Estimates, from a fitted model

For each compound: ML-estimated bulk modulus [GPa]; ML-estimated Debye temperature Θ_D [kelvins]
Ca0.73Mg0.987Fe0.01Mn0.002C2O6.271 | 96 575
Al2Sn0.9Ge0.1W | 123 317
Sr2.82Ba0.18MoNbO8.5 | 81 381
Au2In2Sm | 86 177
Bi(DyO2)3 | 123 337
Sr2MnSi2S6O | 51 302
CsP3 | 12.4 157
Zn2MnO4 | 172 481